Neural-network predictions for possibly hypothetical materials:

## glassy Mo-Ta-Ti-Co (19 at.% Ta, 17 at.% Ti and 12 at.% Co, balance Mo)
ML-r2SCAN results
remark: a learned potential made the glass
formation energy: 0.16 eV/atom

## GaS4 glass
ML-r2SCAN+rVV10 results
remark: a learned potential made the glass
formation energy: -0.23 eV/atom

## amorphous Si59Co26Al15 oxynitride with 45% N
ML-r2SCAN+rVV10 results
remark: a learned potential made the glass
formation energy: -1.88 eV/atom

## amorphous Si48Al40P12 oxide
ML-r2SCAN+rVV10 results
remark: a learned potential made the glass
formation energy: -2.95 eV/atom

## glassy Fe-Mg-P (18 at.% Mg and 10 at.% P, balance Fe)
ML-r2SCAN results
remark: a learned potential made the glass
formation energy: -0.02 eV/atom

## bismuth aluminum tantalum oxide glass (Al/(Bi+Al+Ta) = 0.14, Ta/(Bi+Al+Ta) = 0.14)
ML-r2SCAN+rVV10 results
remark: a learned potential made the glass
formation energy: -1.89 eV/atom

## amorphous In42Ga31As18Mo9 oxide
ML-r2SCAN+rVV10 results
remark: a learned potential made the glass
formation energy: -1.89 eV/atom

## In-La-Al-B-O glass (cation ratio In:La:Al:B = 50:33:10:7)
ML-r2SCAN+rVV10 results
remark: a learned potential made the glass
formation energy: -2.64 eV/atom

## glassy Hf-Cu (46 at.% Cu, balance Hf, mass density 2.252 g cm⁻³)
ML-r2SCAN+rVV10 results
remark: a learned potential made the glass
formation energy: 0.03 eV/atom

## yttrium silicon oxide glass (Y0.79Si0.21O1.605)
ML-r2SCAN+rVV10 results
remark: a learned potential made the glass
formation energy: -3.68 eV/atom

## Se-Te-Al glass (29 at.% Te and 7 at.% Al, balance Se)
ML-r2SCAN+rVV10 results
remark: a learned potential made the glass
formation energy: -0.03 eV/atom

## Si0.394C0.606:H glass (6 at.% H, mass density 3.367 g cm⁻³)
ML-r2SCAN+rVV10 results
remark: a learned potential made the glass
formation energy: 0.30 eV/atom

## amorphous Si62Zn38 oxide
ML-r2SCAN+rVV10 results
remark: a learned potential made the glass
formation energy: -2.54 eV/atom

## indium zinc silicon oxide glass (In0.82Zn0.1Si0.08O1.49)
ML-r2SCAN+rVV10 results
remark: a learned potential made the glass
formation energy: -1.87 eV/atom

## SiBON glass (19.9 at.% Si, 19.1 at.% B, 45.7 at.% O and 15.2 at.% N)
ML-r2SCAN+rVV10 results
remark: a learned potential made the glass
formation energy: -2.25 eV/atom

## amorphous Sb71Nb20Se9
ML-r2SCAN+rVV10 results
remark: a learned potential made the glass
formation energy: -0.02 eV/atom